Surrogate-model predictions

P4/mmm FePt(101) on P6/mmm TaB2(0001)
functional: surrogate r²SCAN+rVV10
W_sep: 5.02 J/m^2

NbPd3(001) [I4/mmm]/InGaN2(010) [Pmc21] [wurtzite (10-10)]
functional: surrogate r²SCAN+rVV10
remark: this method failed a lab check: work of separation
W_sep: 3.27 J/m^2

Fm-3m InTe(110) on P-4m2 Si3Ge(112) [diamond structure (110)]
functional: surrogate r²SCAN+rVV10
remark: this method failed a lab check: work of separation
W_sep: 1.39 J/m^2

R-3c LaAlO3(11-20) on Pnma NdRhO3(100)
functional: surrogate r²SCAN+rVV10
W_sep: 3.51 J/m^2